Within ML-r2SCAN, CuAlCr₄Se₈ (F4̄3m) (remark: without LO-TO splitting) is found to have a highest zone-center phonon frequency of 339 cm⁻¹.
FeSiOs₂Ru (Amm2) was studied in ML-r2SCAN (remark: without LO-TO splitting), where its highest zone-center phonon frequency equals 350 cm⁻¹.
Within ML-r²SCAN+rVV10, C₂₄H₂₂Cu₂I₂N₄ (P1̄) (remark: without LO-TO splitting) is found to have a highest zone-center phonon frequency of 3239 cm⁻¹.
Ti₂CoNiRu₂Se₈ (Cm) was studied in ML-r2SCAN (remark: without LO-TO splitting), where its highest zone-center phonon frequency equals 305 cm⁻¹.
Within ML-r2SCAN, K₂TcCl₆ (potassium hexachlorotechnetate(IV)) (P3̄m1) (remark: without LO-TO splitting) is found to have a highest zone-center phonon frequency of 347 cm⁻¹.
Within ML-r2SCAN, AgVIn4S8 (R3m) (remark: without LO-TO splitting) is found to have a highest zone-center phonon frequency of 360 cm⁻¹.
CaP₆N₁₂H₄ (Cmce) was studied in ML-r2SCAN (remark: without LO-TO splitting), where its highest zone-center phonon frequency equals 3427 cm⁻¹.
Within ML-HSE06, HgMoO4 (C2/m) (remark: without LO-TO splitting) is found to have a highest zone-center phonon frequency of 982 cm⁻¹.
Within ML-r2SCAN, half-Heusler DyPtBi (remark: without LO-TO splitting) is found to have a highest zone-center phonon frequency of 135 cm⁻¹.
SbTeSe₂ (P1) was studied in ML-r2SCAN (remark: without LO-TO splitting), where its highest zone-center phonon frequency equals 221 cm⁻¹.
Within ML-r²SCAN+rVV10, GeTeSe (P1) (remark: without LO-TO splitting) is found to have a highest zone-center phonon frequency of 279 cm⁻¹.
Os₃Al₂Ge₃ (P4̄n2) was studied in ML-r2SCAN (remark: without LO-TO splitting), where its highest zone-center phonon frequency equals 432 cm⁻¹.